At the ML-r²SCAN+rVV10 level, 67.5TiO2–19.9Sc2O3–12.6Ta2O5 glass (mol%) (remark: a learned potential made the glass) shows an energy of formation ΔE_f of -3.4 eV atom⁻¹.
According to ML-r²SCAN+rVV10, Sb10Se82S8 glass (remark: a learned potential made the glass) has an energy of formation ΔE_f of 0.0 eV atom⁻¹.
According to ML-r²SCAN+rVV10, amorphous C40Hf34Ni15Mg11 oxide (remark: a learned potential made the glass) has an energy of formation ΔE_f of -2.8 eV atom⁻¹.
According to ML-r²SCAN+rVV10, P3Te66Se31 glass (remark: a learned potential made the glass) has an energy of formation ΔE_f of 0.1 eV atom⁻¹.